Task: estimate the ML-r²SCAN result for CuAuBe4 (F-43m, No. 216).
Answer: shear modulus G 120 GPa

Task: estimate the ML-r2SCAN+rVV10 result for SrS(100) (Fm-3m) on a PbTiO3(100) (P4mm) substrate (remark: this method failed a lab check).
Answer: work of interfacial separation 1.08 J m⁻²